formula & symmetry & system & functional & remark & acceptor ionization energy (0/−1) [eV] \\
\hline
Ga$_{5}$As$_{3}$S$_{3}$ & Pmm2, #25 & magnesium on the gallium site & ML-r2SCAN with HSE06 band edges & further charges may be stable & 0.43 \\
ordered TiRuSn$_{0.5}$Si$_{0.5}$ & Pm, #6 & vacancy on the silicon sublattice & ML-HSE06 hybrid DFT & further charges may be stable & 0.49 \\